Neural-network predictions.

(SiO$_2$)$_{0.701}$(La$_2$O$_3$)$_{0.143}$(Y$_2$O$_3$)$_{0.11}$(Al$_2$O$_3$)$_{0.045}$ glass by ML-r²SCAN+rVV10 (remark: a learned potential made the glass) → ΔE$_f$ -3.35 eV per atom
Ca$_2$BiVO$_6$ (Cmc2$_1$), La atom occupying a Ca lattice site (La$_{Ca}$), in the growth limit that most favours this defect by ML-r²SCAN with HSE06 band edges (remark: further charges may be stable) → energy of defect formation with the Fermi level at the gap centre 0.25 eV